ML-r2SCAN and r2SCAN+rVV10 predicts that Sn3B3TeAs3Se2 (P-1) has an ionic permittivity of 2.8. ML-r²SCAN gives Y$_2$SiNb$_4$O$_{15}$ (P2$_1$2$_1$2) an ionic permittivity of 25. ML-r2SCAN+U and HSE06 predicts that SnFeGaHfSb$_2$O$_{12}$ (C2/m) has an ionic permittivity of 12. ML-PBEsol+U gives Zn2VO4 (I4/mmm) an ionic permittivity of 60. ML-r2SCAN and r2SCAN+rVV10 predicts that Al3Tl5In2Se4S6 (P21/m) has an ionic permittivity of 22. ML-r²SCAN predicts that Na$_2$B$_{12}$H$_{12}$ (Fm$\bar{3}$) has an ionic permittivity of 1.9. ML-r2SCAN+rVV10 and HSE06 gives CoK$_2$Se$_2$ (Ibam) an ionic permittivity of 2.8. ML-r²SCAN predicts that As$_4$C$_6$S$_2$N$_2$O (Pbam) has an ionic permittivity of 2.1. ML-r2SCAN and r2SCAN+rVV10 predicts that vacancy-ordered double perovskite Cs$_2$TeI$_6$ has an ionic permittivity of 4.1. ML-r2SCAN and r2SCAN+rVV10 gives Ti$_2$Zr$_3$Sr$_2$Cl$_2$O$_{12}$ (F222) an ionic permittivity of 25. ML-r²SCAN gives YCoO3 (C2) an ionic permittivity of 13. ML-r2SCAN+U and HSE06 gives FeAgCl$_3$ (Cmcm) an ionic permittivity of 5.